W4Ge3 (100) (P4/nmm) | ML-r2SCAN | surface energy σ 1.66 J/m2
Bi5MgSc5SiO18 (001) (Cm) | ML-r2SCAN | surface energy σ 0.79 J/m2
Ca26HfC27Cl9 (20-21) (P3m1) | ML-r2SCAN | surface energy σ 0.71 J/m2
Ti3VIn2C2 (11-20) (P3m1) | ML-r2SCAN | surface energy σ 2.08 J/m2
Pt2Zn3 (31-2) (C2/m) | ML-r2SCAN | surface energy σ 1.19 J/m2
MgHg2SSe2 (310) (Cmc21) | ML-r2SCAN+rVV10 | surface energy σ 0.36 J/m2
NaMnTe2 (0001) (P-3m1) | ML-r2SCAN | surface energy σ 0.31 J/m2
BaCaSi (Pnma), (101) surface | ML-r2SCAN | surface energy σ 0.59 J/m2